Crystal  Method  Remark  Result
In0.4375Al0.125Ga0.4375As/Ga0.875In0.125As interface, coherently strained to (001)-oriented GaAs  ML-HSE06 + SOC  this method failed a lab check  ΔEv (In0.4375Al0.125Ga0.4375As relative to In0.125Ga0.875As) 0.03 eV
Si0.03125Ge0.875Sn0.09375/Ge0.8125Si0.1875 interface, coherently strained to (001)-oriented Si0.71875Ge0.28125  ML-HSE06 + SOC  this method failed a lab check  ΔEv (Si0.03125Ge0.875Sn0.09375 relative to Si0.1875Ge0.8125) 0.37 eV
In0.5Ga0.5As0.0625Sb0.9375/In0.0625Al0.9375As0.25Sb0.75 on InP(110)  ML-HSE06 + SOC  this method failed a lab check  ΔEv (In0.5Ga0.5As0.0625Sb0.9375 relative to In0.0625Al0.9375As0.25Sb0.75) 0.75 eV
InP0.5625As0.4375/Al0.9375In0.0625As interface, coherently strained to (001)-oriented InAs0.1875P0.8125  ML-HSE06 + SOC  this method failed a lab check  ΔEv (InAs0.4375P0.5625 relative to In0.0625Al0.9375As) 0.13 eV